These calculated values have been blurred a little, so none is exact

According to approximate HSE06, Hf migration by the interstitial mechanism in Si (Fd-3m) (diamond-cubic, charge 0, unpaired electrons: 2) (remark: If the spin changes on the way, to 0 unpaired electrons, the barrier in HSE06 could be as low as 2.17 eV) has an activation energy for migration (in all three dimensions) of 2.85 eV.
According to approximate HSE06, the +2 state of Ni interstitial in Al2O3 (θ-phase, unpaired electrons: 2) has an energy barrier for diffusion (excluding formation) (along [0 1 0]) of 0.52 eV.
At the approximate r2SCAN level, P migration by the interstitial mechanism in TiO2 (I41/amd) (anatase, charge +5) shows a migration enthalpy (in all three dimensions) of 2.33 eV.
According to approximate r2SCAN, Ga_Ni bound to a nearest-neighbour Ni vacancy in NiSi2 (fluorite-type) (remark: In r2SCAN the search met a form with two or more host atoms on other elements' sites, 3.3 eV under the path's top; The r2SCAN search in 96 sites also met a path whose top is at only about 3.0 eV) has a diffusion barrier (in all three dimensions) of 3.4 eV.
At the approximate r2SCAN level, the 0 state of the Zn interstitial in MgO (Fm-3m) (rock-salt) shows a hopping barrier for long-range diffusion (in all three dimensions) of 1.25 eV.
At the approximate r2SCAN meta-GGA level, vacancy-mediated vanadium diffusion on the Co sublattice in fluorite-type CoSi₂ (remark: The search reached its limit of time before it had tried every likely hop, so a lower path is likelier than usual) shows a migration barrier (in all three dimensions) of 2.04 eV.
At the approximate r2SCAN level, the 0 state of Si_Zn with a neighbouring V_Zn in ZnS (F-43m) (zinc-blende) shows a migration barrier (in all three dimensions) of 2.41 eV.
According to approximate r2SCAN, mobile interstitial Sn in charge state +2 in GaP (zinc-blende) has a hopping barrier for long-range diffusion (in all three dimensions) of 1.12 eV.
According to approximate HSE06, diffusing Br interstitials in charge state -1 in HfO2 (polar orthorhombic) (remark: In r2SCAN a form with the displaced host atom further from the guest, or the host further rearranged, lies up to 0.3 eV below the lowest compact form) has a kinetic barrier to long-range diffusion (along [0 0 1]) of 1.29 eV.
According to approximate HSE06, interstitial Na, q = +1 in HfSiO4 (I41/amd) (zircon-type) has a migration barrier (along [0 0 1]) of 0.27 eV.
At the approximate r2SCAN level, Au(i) in the +1 charge state in Cu2O (cuprite) (remark: The lowest form's or the saddle's largest moves, in the smaller cell and then in HSE06, add up to over 0.8 Å, so HSE06's value is less sure) shows a migration enthalpy (in all three dimensions) of 0.41 eV.
According to approximate r2SCAN, Cu migration by the interstitial mechanism in CaF2 (Fm-3m) (fluorite-type, charge +2, unpaired electrons: 1) has a migration enthalpy (in all three dimensions) of 1.85 eV.
According to approximate r2SCAN, vacancy-mediated Cl diffusion in ZrSiO4 (I41/amd) (zircon-type, on O's site, paired with a vacancy of O, charge +1) (remark: At the highest saddle the closed shell isn't the lowest electronic state) has a migration barrier (in all three dimensions) of 4.43 eV.